ML-r²SCAN+rVV10 with HSE06 band edges gives monolayer ZrS2 on Ni(111) (remark: this method failed a lab check) an n-type barrier height of 0.47 eV.